Read every value below as a machine-learned estimate of what the stated method would give, not as a calculation or measurement. Some random noise has been added.

Note that the estimated r²SCAN relaxed separation work for Ga(010) in contact with TiSi(001) across an interface containing 8.5 atoms/nm² of Ti (remark: not checked against measurements) is 3.10 J m-2.
Here the relaxed separation work (lower of the values for leaving the impurity on the film or on the substrate) for the Ag(001)/Ta-ended Ta2AlC(0001) junction incorporating 7.2 atoms of B per square nanometre (remark: this method has passed no lab check, and failed one on pairs that react) is given by estimated r²SCAN+rVV10 as 2.6 J m-2.
At the estimated r²SCAN+rVV10 level, the work of separation (relaxed separated slabs minus the joined interface, per unit area, with the impurity on its preferred side) for a film of Mg(0001) on Ti-ended Ti2GaC(0001) with 12.3 atoms/nm² of F at the interface (remark: this method has passed no lab check, and failed one on pairs that react) is about 0.36 J m-2.
Result for an overlayer of Cr(110) on VC(110) with 9.6 atoms/nm² of Mg at the buried interface (remark: not checked against measurements), estimated r²SCAN level, interfacial work of separation (both surfaces relaxed, impurity retained by the one that binds it more strongly): 2.5 J m-2.
Q: What is the estimated r²SCAN relaxed film-substrate work of separation for the Au(111)/PdCoO2(01-12) interface after the addition of 1.2e15 O atoms per square centimetre (remark: not checked against measurements)? A: 0.1 J m-2.
Based on estimated r²SCAN, the interfacial work of separation for the V(110)/rutile-type TiO2(100) junction incorporating 6.2 atoms of Al per square nanometre (remark: not checked against measurements) is estimated at about 1.9 J m-2.
With estimated r²SCAN, the relaxed film-substrate work of separation for the RuAl(110)/NiGe(011) interface after the addition of B at a coverage of 0.86 ML (remark: not checked against measurements) is about 2.3 J m-2.
We consider Sn(100) on C49-type TiSi2(010) with a sheet density of 6.6e14 Cl atoms per cm² between them (remark: this method has passed no lab check, and failed one on pairs that react), for which the estimated r²SCAN+rVV10 work of separation (relaxed, with the impurity staying on whichever surface gives the lower energy) is about 0.53 J m-2.
